Estimated by a model fitted to DFT

ML-estimated HSE06 predicts that interstitial C next to interstitial Cu in monoclinic ZrO2 in P21/c (remark: shallow levels aren't counted) has an E(+2/+1) - E_VBM of 2.72 eV. estimated r2SCAN predicts that interstitial silver diffusion in zircon-type ZrSiO4 (doubly positive) has a migration barrier of 0.27 eV. ML-predicted HSE06 gives a Sc_Si-Be_Si pair in orthorhombic Si2N2O in Cmc21 (remark: shallow levels aren't counted) an E_CBM - E(0/-1) of 5.28 eV. ML-HSE06 predicts that Cl on C's site next to Ti on Si's site in 4H-SiC in P63mc (remark: shallow levels aren't counted) has an E(+3/+2) - E_VBM of 1.33 eV. surrogate HSE06 predicts that a Ti_Hf-Te_O pair in monoclinic HfO2 has a pairing energy (> 0 is attractive) for Fermi energy at the conduction band edge of 0.68 eV. estimated HSE06 predicts that Fe on Sn's site next to Re on Sn's site in α-SnO in P4/nmm has a pairing energy (> 0 is attractive) for Fe_Sn⁺¹ + Re_Sn⁺² ⇌ (Fe_Sn-Re_Sn)⁺³ of 0.05 eV. surrogate HSE06 predicts that a Zn_Si-Mg_Si pair in zinc-blende Si0.5Ge0.5 in F-43m (ordered alloy phase) has a pairing energy (> 0 is attractive) for neutral defects of 0.33 eV. estimated HSE06 predicts that a Ni_i-V_O pair in tetragonal rutile SnO2 (remark: shallow levels aren't counted) has an E(+1/0) - E_VBM of 2.68 eV. surrogate HSE06 predicts that an O_i-Cu_i pair in diamond cubic Si has a pairing energy (> 0 is attractive) for neutral defects of 0.24 eV. ML-r2SCAN gives interstitial hafnium diffusion in garnet Al5Y3O12 (doubly positive) a migration barrier of 1.51 eV. estimated HSE06 gives Fe on Ce's site next to Ge on Ce's site in ceria (CeO2) in Fm-3m a pairing energy (> 0 is attractive) for Fe_Ce⁻² + Ge_Ce⁻² ⇌ (Fe_Ce-Ge_Ce)⁻⁴ of -0.12 eV. ML-estimated HSE06 predicts that diffusion of the Mo_Sc-V_Sc complex in bixbyite Sc2O3 (net charge 0) has a migration barrier of 3.21 eV. ML-HSE06 predicts that a K_i-Cl_O pair in anatase TiO2 has a pairing energy (> 0 is attractive) for Cl_O⁺¹ + K_i⁺¹ ⇌ (Cl_O-K_i)⁺² of -0.13 eV. estimated HSE06 predicts that an In_Al-B_Al pair in α-Al2O3 has a pairing energy (> 0 is attractive) for Fermi energy at mid-gap of 0.31 eV. ML-HSE06 predicts that interstitial zirconium diffusion in zinc-blende ZnS (doubly positive) has a migration barrier of 1.25 eV. ML-estimated HSE06 predicts that Li on Ga's site next to interstitial K in wurtzite GaN in P63mc has a pairing energy (> 0 is attractive) for Li_Ga⁻² + K_i⁺¹ ⇌ (Li_Ga-K_i)⁻¹ of 1.71 eV.